formula, space group, functional, magnetic moment [μ_B/atom]
NaGaP, C2/m, ML-r2SCAN meta-GGA, 0.000
C9H13ClN2O5, P-1, ML-r²SCAN+rVV10, 0.001
Ba2MgSn2, P4/mbm, ML-r2SCAN meta-GGA, 0.001
Ta2CdS6, Cm, ML-r²SCAN+rVV10, 0.000
LiV(AsO4)F, P-1, ML-HSE06 hybrid DFT, 0.088
ZrVSi2, P4/mmm, ML-r2SCAN meta-GGA, 0.000
Zn2MnRuN4, I-4, ML-r2SCAN meta-GGA, 0.041
Cs2K4TcP4, Pmm2, ML-r²SCAN+rVV10, 0.073